Q: What does ML-DFT-r2SCAN give for Mg2OSe (Pmmn, orthorhombic)?
A: The optical dielectric constant calculated with r2SCAN is 4.73.

Q: What does ML-DFT-HSE06 give for Cs3Ca8AgAt4O24 (P3m1)?
A: The ε∞ is 3.57.

Task: estimate the ML-r2SCAN and r2SCAN+rVV10 result for Mg10Tl2Cd11Te22 (P63/mmc, hexagonal).
Answer: ε∞ 7.30

Task: estimate the ML-DFT-r2SCAN result for K2PdS2 (Cmc21, orthorhombic).
Answer: ε∞ 5.27

Q: What does ML-DFT-r2SCAN give for C18H13Cl2NO2 (P-1, triclinic)?
A: The ε∞ is 3.06.

Task: estimate the ML-r2SCAN and HSE06 result for NiTi4N6 (Pmn21, orthorhombic).
Answer: ε∞ 11.7

Task: estimate the ML-DFT-HSE06 result for Sr2CaMg3SbP7 (P63, hexagonal).
Answer: ε∞ 7.86

Task: estimate the ML-DFT-r2SCAN result for Rb2SAs (P2, monoclinic).
Answer: ε∞ 3.95

Task: estimate the ML-DFT-r2SCAN result for K3Li11TiZn3As8 (Cm, monoclinic).
Answer: optical dielectric constant calculated with r2SCAN 7.65

Q: What does ML-DFT-r2SCAN give for SrZn15TeS15 (R3m, rhombohedral)?
A: The ε∞ is 5.55.

Task: estimate the ML-r2SCAN+rVV10 and HSE06 result for C2H12Cl6N2O6Sb2U2 (P-1, triclinic).
Answer: ε∞ 3.30

Q: What does ML-r2SCANh give for Er3Be3Ge2AsO14 (P21/c, monoclinic)?
A: The ε∞ is 3.42.

Task: estimate the ML-DFT-r2SCAN result for SrSc2TiS6 (Cmc21, orthorhombic).
Answer: optical dielectric constant calculated with r2SCAN 7.12

Task: estimate the ML-DFT-r2SCAN result for YGG (Y3Ga5O12) (P622, hexagonal).
Answer: ε∞ 3.77

Task: estimate the ML-DFT-HSE06 result for Mg2MnAsO6 (P1, triclinic).
Answer: ε∞ 4.00

Task: estimate the ML-DFT-r2SCAN result for Ag2S (P4/nmm).
Answer: optical dielectric constant calculated with r2SCAN 7.34